Task: estimate the ML-r²SCAN+rVV10 with HSE06 band edges result for CaO(100) [Fm3̄m]/YScO₃(001) [Pnma].
Answer: valence offset (film less substrate) 0.07 eV

Q: What does ML-r²SCAN+rVV10 with HSE06 band edges give for LaAlO₃(110) [Pm3̄m]/InGaP₂(100) [P4̄m2] [zincblende (110)]?
A: The valence offset (film less substrate) is -3.15 eV.

Task: estimate the ML-r²SCAN+rVV10 with HSE06 band edges result for KSmS₂(101̄4) [R3̄m]/CuInTe₂(110) [I4̄2d] (remark: 4f levels left out).
Answer: valence offset (film less substrate) -1.63 eV

Task: estimate the ML-r²SCAN+rVV10 with HSE06 band edges result for Sc₂O₃(100) [Ia3̄]/SrMnO₃(111) [Pm3̄m].
Answer: valence offset (film less substrate) -0.74 eV

Q: What does ML-r²SCAN+rVV10 with HSE06 band edges give for Pnma Rb2ZnCl4(010) on F-43m GaP(110)?
A: The valence offset (film less substrate) is -3.20 eV.

Q: What does ML-r²SCAN+rVV10 with HSE06 band edges give for P-3m1 Ge2Sb2Te5(0001) on Pm-3m BaSnO3(110)?
A: The valence offset (film less substrate) is 2.63 eV.

Q: What does ML-r²SCAN+rVV10 with HSE06 band edges give for MgO(100) [Fm3̄m]/NaYS₂(101̄4) [R3̄m]?
A: The valence offset (film less substrate) is -1.29 eV.

Task: estimate the ML-r²SCAN+rVV10 with HSE06 band edges result for P-43m Cu3TaS4(100) on Fd-3m Ge(110).
Answer: valence offset (film less substrate) -1.31 eV

Task: estimate the ML-r²SCAN+rVV10 with HSE06 band edges result for Mg₃Sb₂(0001) [P3̄m1]/BaMgF₄(010) [Cmc2₁].
Answer: valence offset (film less substrate) 7.04 eV

Task: estimate the ML-r²SCAN+rVV10 with HSE06 band edges result for BiPO₄(101̄0) [P3₁21]/MgTiO₃(0001) [R3̄].
Answer: valence offset (film less substrate) -0.90 eV

Q: What does ML-r²SCAN+rVV10 with HSE06 band edges give for PbTiO₃(100) [Pm3̄m]/BiVO₄(010) [Pbcn]?
A: The valence offset (film less substrate) is 1.34 eV.

Q: What does ML-r²SCAN+rVV10 with HSE06 band edges give for Rb₂TeCl₆(110) [Fm3̄m]/C(110) [Fd3̄m]?
A: The valence offset (film less substrate) is -0.17 eV.